ML estimates

CaNi<sub>4</sub>Sc<sub>8</sub> (I4/mmm) / ML-r²SCAN / lowest bare plasma energy over all polarisations 1.85 eV
CsPtAg (P4<sub>2</sub>/mmc) / ML-r²SCAN / lowest bare plasma energy over all polarisations 1.11 eV
HfSc13Bi10P (R3m) / ML-r²SCAN / lowest bare plasma energy over all polarisations 1.43 eV
ScZr<sub>12</sub>Sn<sub>3</sub> (P4/mmm) / ML-r²SCAN / lowest bare plasma energy over all polarisations 2.49 eV